Task: estimate the ML-r2SCAN result for Cu4Te5O12Cl4 [P4/n].
Answer: electron effective mass m* 23.6 mₑ

Q: What does ML-r2SCAN+rVV10 give for amorphous Al–Sb–Te–S (52 at.% Al, 5 at.% Sb, 36 at.% Te and 7 at.% S) (remark: a learned potential made the glass)?
A: The Young modulus is 44.9 GPa.

Task: estimate the ML-r2SCAN+rVV10 with HSE06 band edges result for P63mc ZnS(10-10) [4H polytype] on P-4m2 HgCdTe2(100) [zincblende (110)].
Answer: valence band offset (ZnS relative to HgCdTe2) -1.18 eV

Q: What does ML-r2SCAN give for Y2ZrO5 [R-3m]?
A: The E_f is -3.70 eV atom⁻¹.

Q: What does ML-r2SCAN+rVV10 give for Rb10Na3Li2Ru5Br30 [P-1]?
A: The predicted band-gap energy is 0.18 eV.

Q: What does ML-r2SCAN give for Cd3Ti on amorphous HfSiO4 with 4.5 O/nm² between them (remark: a learned potential made the glass; this method failed a lab check)?
A: The metal gate effective work function is 4.37 eV.

Task: estimate the ML-r2SCAN result for osmium dioxide in contact with Cd2SeTe(110).
Answer: specific interfacial energy -0.04 J m⁻²

Task: estimate the ML-HSE06 + SOC result for In0.3125Ga0.6875As0.125Sb0.875/In0.25Al0.75As0.3125Sb0.6875 on InP(001) (remark: this method failed a lab check).
Answer: valence band offset (In0.3125Ga0.6875As0.125Sb0.875 relative to In0.25Al0.75As0.3125Sb0.6875) 0.52 eV

Q: What does ML-r2SCAN, quasi-harmonic to first order give for Pd3PtIn2Te6 [Immm]?
A: The mean linear thermal expansion coefficient at room temperature from r2SCAN is 12.2 ×10⁻⁶ K⁻¹.

Q: What does ML-r2SCAN with HSE06 band edges give for a missing P atom in lanthanum tetraphosphate [C2/c] (at the allowed chemical potentials that minimize its formation energy) (remark: further charges may be stable)?
A: The defect formation energy at mid-gap is 4.15 eV.

Task: estimate the ML-HSE06 + SOC result for the Zn0.625Mg0.375S0.875Se0.125/In0.4375Al0.4375Ga0.125As heterojunction, strained to InP (001) (remark: this method failed a lab check).
Answer: valence band offset (Zn0.625Mg0.375S0.875Se0.125 relative to In0.4375Al0.4375Ga0.125As) -1.21 eV

Task: estimate the ML-r2SCAN result for LaNi3 in contact with beryllium telluride (110).
Answer: specific interfacial energy -0.89 J m⁻²

Q: What does ML-r2SCAN+rVV10 with HSE06 band edges give for a silver aluminate (10-10) (P63/mmc)/copper aluminum ditelluride (110) (I-42d) stack, fit 2?
A: The valence band offset (AgAlO2 relative to CuAlTe2) is -2.01 eV.

Q: What does ML-r2SCAN+rVV10 with HSE06 band edges give for Fm-3m BaTe(100) on P63/mmc LaSeF(10-12), fit 2?
A: The valence band offset (BaTe relative to LaSeF) is 0.72 eV.

Q: What does ML-r2SCAN give for the Mo_B–B_Mo double antisite in Mo3NiB3 [Cmcm] (charge: 0)?
A: The site-exchange energy for two neighboring atoms is 4.83 eV.

Task: estimate the ML-r2SCAN result for tungsten in contact with boron arsenide (110).
Answer: specific interfacial energy 2.12 J m⁻²

Q: What does ML-r2SCAN give for the (10-11) surface of BaCu2Ga [P63/mmc]?
A: The work function is 2.97 eV.

Q: What does ML-r2SCAN give for a (111) slab of ZrMoGa3 [Cm]?
A: The work function is 4.24 eV.

Task: estimate the ML-r2SCAN+rVV10 result for amorphous Mg85Hf11Pb4 oxide (remark: a learned potential made the glass).
Answer: Young modulus 124 GPa

Q: What does ML-r2SCAN give for a (10-1) slab of lithium nickel oxide [C2/m]?
A: The VBM depth below vacuum is 5.01 eV.

Q: What does ML-r2SCAN give for Ca4Ga7AlO16 [P21]?
A: The predicted band-gap energy is 3.82 eV.

Q: What does ML-r2SCAN+U give for Mn3Cu5Pt6Se3O26 [Pc]?
A: The incompressibility is 171 GPa.

Q: What does ML-r2SCAN on a learned potential's paths give for interstitial Ge diffusion in Ta4Ge [P4/nbm] (path: the easiest)?
A: The migration barrier is 0.84 eV.

Q: What does ML-r2SCAN with HSE06 band edges give for Si on As's site in Ta4Co5As5 [I-4] (remark: further charges may be stable)?
A: The trap level Et − Ev (0/+) is 0.73 eV.

Task: estimate the ML-r2SCAN+rVV10 result for the 1L lead iodide/rhodium ditelluride interface.
Answer: unrelaxed W_sep 0.21 J m⁻²

Task: estimate the ML-r2SCAN with hybrid band edges result for the a-Tm0.8Tb0.2O1.5/4H-SiC interface (remark: a learned potential made the glass; this method failed a lab check; 4f levels left out).
Answer: electron barrier height -0.08 eV

Q: What does ML-r2SCAN give for Zr3Cu4Si2 in contact with gallium arsenide (100)?
A: The specific interfacial energy is 0.27 J m⁻².

Q: What does ML-r2SCAN give for pentatungsten trisilicide in contact with AlGaN2(0001)?
A: The specific interfacial energy is 2.00 J m⁻².

Task: estimate the ML-r2SCAN+rVV10 result for zinc telluride (110) (F-43m) grown on Gd3BiO3(100) (C2/m) (remark: this method failed a lab check).
Answer: work of separation W_sep 0.79 J m⁻²

Q: What does an ML model of a learned potential give for amorphous TaSiAlScOx (Ta:Si:Al:Sc = 48:37:9:6)?
A: The ρ_mass is 4.70 g cm⁻³.

Task: estimate the ML-HSE06 result for KCa2PuO6 [R3].
Answer: predicted band-gap energy 3.47 eV

Q: What does ML-r2SCAN give for a (201) slab of ScWO4Cl [P4/nmm] (from the bulk band edges)?
A: The VBM depth below vacuum is 8.55 eV.